Estimates, from a fitted model

UH6S5Cl2    ML-estimated volume per atom V₀    18.2 Å³